Surrogate-model predictions

At the estimated HSE06 level, the P_C-Sb_Si pair in 4H-SiC shows a binding energy of the neutral pair of 0.18 eV.

At the ML-HSE06 level, Re substituting for Hf paired with a Ni interstitial in polar orthorhombic HfO2 (space group Pca21) (remark: shallow levels aren't counted) shows an energy of the +1/0 transition above the valence band top of 3.86 eV.